- amorphous Ta74Ac21Si5 oxide: an ML model of a learned potential mass density (ρ) 6.09 g cm⁻³
- amorphous Sr32Ta24Al23As21 oxide: an ML model of a learned potential mass density (ρ) 4.93 g cm⁻³
- amorphous silicon tantalum yttrium oxynitride (Ta/(Si+Ta+Y) = 0.28, Y/(Si+Ta+Y) = 0.17, N/(N+O) = 0.36): an ML model of a learned potential mass density (ρ) 4.86 g cm⁻³
- a-S0.65Ge0.31Si0.04: an ML model of a learned potential mass density (ρ) 2.49 g cm⁻³
- amorphous silicon yttrium oxynitride (Y/(Si+Y) = 0.38, N/(N+O) = 0.2): an ML model of a learned potential mass density (ρ) 3.64 g cm⁻³
- a-Sr0.4La0.23Si0.21Ti0.16O1.48: an ML model of a learned potential mass density (ρ) 4.49 g cm⁻³
- amorphous aluminum tantalum silicon oxynitride (Ta/(Al+Ta+Si) = 0.27, Si/(Al+Ta+Si) = 0.22, N/(N+O) = 0.23): an ML model of a learned potential mass density (ρ) 4.53 g cm⁻³
- a-Al0.77Y0.23Ox: an ML model of a learned potential mass density (ρ) 3.55 g cm⁻³